Compound  Symmetry  Method  K0 [GPa]
hexagonal Ta3Ti2N3Ga  P63/mcm  ML-r²SCAN  254